Surrogate-model predictions

ML-r²SCAN+rVV10 run on Cmcm FeAl6(001) on P63mc CdSe(10-10) (remark: this method failed a lab check: work of separation) finished: work of separation = 1.07 J/m^2
ML-r²SCAN+rVV10 run on Sr(001) on an YTaO4(−111) substrate (remark: this method failed a lab check: a work of adhesion's change between two substrates) finished: work of separation = 0.85 J/m^2
ML-r²SCAN+rVV10 run on AlAs(111)B/KH(100) stack finished: work of separation = 0.99 J/m^2
ML-r²SCAN+rVV10 run on Fe2B(101)/Ba2ZrS4(001) stack (remark: this method failed a lab check: work of separation) finished: work of separation = 0.92 J/m^2
ML-r²SCAN+rVV10 run on Nb3B2(111)/HgCdO2(11-1) stack (remark: this method failed a lab check: work of separation) finished: work of separation = 3.86 J/m^2
ML-r²SCAN+rVV10 run on Pd3Sn(111)/YOF(0001) stack (remark: this method failed a lab check: work of separation) finished: work of separation = 0.41 J/m^2
ML-r²SCAN+rVV10 run on TiSi2(021) (Cmcm)/hexagonal Co(0001) stack finished: work of separation = 3.68 J/m^2
ML-r²SCAN+rVV10 run on Pd(110)/MgPd(111) stack finished: work of separation = 3.8 J/m^2
ML-r²SCAN+rVV10 run on AuZn(100)/YB4(001) stack finished: work of separation = 2.96 J/m^2
ML-r²SCAN+rVV10 run on K2PtS2(011)/Bi2O2Se(101) stack finished: work of separation = 0.53 J/m^2
ML-r²SCAN+rVV10 run on AlInAs2(100) [zincblende (110)]/LaOCl(001) stack finished: work of separation = 0.48 J/m^2
ML-r²SCAN+rVV10 run on P-3m1 Sc2C(0001) on P6/mmm YbSi2(10-11) finished: work of separation = 2.2 J/m^2
ML-r²SCAN+rVV10 run on ThTe(110)/ThNiSn(110) stack (remark: this method failed a lab check: work of separation) finished: work of separation = 1.98 J/m^2
ML-r²SCAN+rVV10 run on Ru2Si(010)/LiO(0001) stack (remark: this method failed a lab check: work of separation) finished: work of separation = 1.06 J/m^2
ML-r²SCAN+rVV10 run on CdCN2(01-12)/BiOBr(001) stack finished: work of separation = 0.31 J/m^2
ML-r²SCAN+rVV10 run on Sn(110)/RbLuO2(0001) stack (remark: this method failed a lab check: work of separation) finished: work of separation = 0.38 J/m^2